# Neural-network predictions (not calculations)

Q: What does ML-r2SCAN+rVV10 with HSE06 band edges give for monolayer BiOI on IrO2(110) (remark: this method failed a lab check)?
A: The barrier height Φ$_{Bn}$ is 0.02 eV.

Task: estimate the ML-r²SCAN result for Ti$_{4}$Ba$_{9}$O$_{17}$ (I$\bar{4}$, #82).
Answer: bulk modulus 78 GPa